| compound | symmetry | functional | remark | result |
|---|---|---|---|---|
| CaB12H12 | C2/c | ML-DFT-r2SCAN | - | static relative permittivity 5.02 |
| P2$_1$/c La$_2$SiO$_5$(010)/P$\bar{4}$m2 AlInAs$_2$(100) [zincblende (110)] | - | ML-r²SCAN+rVV10 | this method failed a lab check | work of separation W$_{sep}$ 1.10 J/m² |